RhZn7 (Fm-3m) was studied in ML-DFT (r2SCAN), where its reflectivity for light of wavelength 650 nm equals 62.6 %.

monoclinic As2Nb3Si4 (P21/c, #14) was studied in ML-DFT (r2SCAN), where its reflectivity for light of wavelength 650 nm equals 49.3 %.

Within ML-r²SCAN+rVV10, monoclinic La9SbAsP3Se4 (C2, #5) is found to have a reflectivity for light of wavelength 650 nm of 15.7 %.

Within ML-DFT (r2SCAN), orthorhombic B3Pd4In4 (Immm, #71) is found to have a reflectivity for light of wavelength 650 nm of 60.6 %.